Importantly, the ML-estimated volume per atom of F₁₂Hf₃OTl₂ is 14.31 Å³/atom.
Importantly, the ML-estimated thermal conductivity k of CaNaF3 is 4.1 W m⁻¹ K⁻¹.
Importantly, the ML-estimated direct band gap of CoCrO₂ is 2.7 electron volts.
Importantly, the ML-estimated electrical resistivity of Co₁.₂₅Ge₀.₈Si₀.₂ is 538 μΩ cm.